Estimated by a model fitted to DFT

compound, method, remark, result
rhombohedral BaSiF6(11-20)/rhombohedral Sr2NI(0001) stack, ML-estimated r²SCAN+rVV10, -, interface separation energy 0.2 J/m²
tetragonal Cu2HgSiTe4(110)/monoclinic As2S3(010) stack, ML-estimated r²SCAN+rVV10, -, interface separation energy 0.3 J/m²
C2/c SnNb2O6(100) on P-3m1 Ba3MgNb2O9(0001), ML-estimated r²SCAN+rVV10, -, interface separation energy 1.1 J/m²
cubic LaMg(111)/cubic AcH2(111) stack, ML-estimated r²SCAN+rVV10, -, interface separation energy 1.2 J/m²
Cd(0001) on LaScO3(100) (orthorhombic perovskite structure), ML-estimated r²SCAN+rVV10, this method failed a lab check: a work of adhesion's change between two substrates, work of interfacial separation per unit area 0.7 J/m²
tetragonal BiOCl(001)/cubic RbAu(110) stack, ML-estimated r²SCAN+rVV10, -, interface separation energy 0.3 J/m²
L12 NbRh3(100)/hexagonal MoS2(0001) stack, ML-estimated r²SCAN+rVV10, this method failed a lab check: work of separation, interface separation energy 1.9 J/m²
rhombohedral CuInO2(01-12)/tetragonal Tb2O2Te(101) stack, ML-estimated r²SCAN+rVV10, -, interface separation energy 1.2 J/m²
P4/mmm BaNb4O6(100) on Fm-3m ThN(100), ML-estimated r²SCAN+rVV10, -, interface separation energy 2.3 J/m²
orthorhombic Ir2Si(001)/tetragonal TiGa3(001) stack, ML-estimated r²SCAN+rVV10, -, interface separation energy 3.9 J/m²
Pm-3m PrCd(100) on Im-3m V(100), ML-estimated r²SCAN+rVV10, -, interface separation energy 2.8 J/m²
hexagonal NbB2(0001)/tetragonal PbTiO3(100) stack, ML-estimated r²SCAN+rVV10, this method failed a lab check: work of separation, interface separation energy 2.9 J/m²
hexagonal TaB2(0001)/fcc Pb(100) stack, ML-estimated r²SCAN+rVV10, -, interface separation energy 2.6 J/m²
Im-3m Na(100) on Im-3m Fe(111), ML-estimated r²SCAN+rVV10, -, interface separation energy 1.2 J/m²
cubic HfRu(100)/cubic ZrC(100) stack, ML-estimated r²SCAN+rVV10, -, interface separation energy 4.8 J/m²
tetragonal Zr5Te4(100)/tetragonal CuInS2(110) stack, ML-estimated r²SCAN+rVV10, this method failed a lab check: work of separation, interface separation energy 1 J/m²
Fm-3m Yb(111) on C2/c Bi2Ti4O11(201), ML-estimated r²SCAN+rVV10, this method failed a lab check: work of separation, interface separation energy 2.4 J/m²
Fm-3m Pt(100) on I4/mmm Sr4As2O(101), ML-estimated r²SCAN+rVV10, this method failed a lab check: work of separation, interface separation energy 2.4 J/m²
Fm-3m Rh2P(110) on R-3m KNdTe2(10-14), ML-estimated r²SCAN+rVV10, this method failed a lab check: work of separation, interface separation energy 1.2 J/m²
Ce(111) on Ti-terminated 211 MAX-type Ti2AlN(0001), ML-estimated r²SCAN+rVV10, "this method has passed no lab check, and failed one on pairs that react", work of interfacial separation per unit area 3.1 J/m²
I-42d CuInS2(110) on Pnma YScO3(100), ML-estimated r²SCAN+rVV10, -, interface separation energy 1.2 J/m²
P-62m Pd2Si(0001) on Pm-3m ZrRu(100), ML-estimated r²SCAN+rVV10, -, interface separation energy 4.2 J/m²
tetragonal Sn(101)/cubic FeRh(100) stack, ML-estimated r²SCAN+rVV10, -, interface separation energy 2.9 J/m²
fluorite-type NiSi2(110)/hexagonal SrPd5(0001) stack, ML-estimated r²SCAN+rVV10, -, interface separation energy 3.6 J/m²
P63/mcm Ti5Si3(10-10) on Fm-3m ScB12(110), ML-estimated r²SCAN+rVV10, -, interface separation energy 5.2 J/m²
rhombohedral RbTbS2(10-14)/monoclinic ZrS3(001) stack, ML-estimated r²SCAN+rVV10, -, interface separation energy 0.3 J/m²
hexagonal TaB2(10-12)/cubic ScAuSn(100) stack, ML-estimated r²SCAN+rVV10, this method failed a lab check: work of separation, interface separation energy 3.2 J/m²
sodalite-type Ca4Al6O13(100)/fluorite-type HgF2(100) stack, ML-estimated r²SCAN+rVV10, -, interface separation energy 1.3 J/m²
Na(110) on rock salt-type ZrC(110), ML-estimated r²SCAN+rVV10, "this method has passed no lab check, and failed one on pairs that react", work of interfacial separation per unit area 1.4 J/m²
I4/mcm CoSn2(110) on R-3c Ni3C(10-14), ML-estimated r²SCAN+rVV10, -, interface separation energy 3.4 J/m²
rhombohedral LaCuO3(10-14)/cubic Yb(110) stack, ML-estimated r²SCAN+rVV10, -, interface separation energy 5.3 J/m²
cubic Ge(100)/monoclinic Ba2ZnO3(001) stack, ML-estimated r²SCAN+rVV10, -, interface separation energy 1.2 J/m²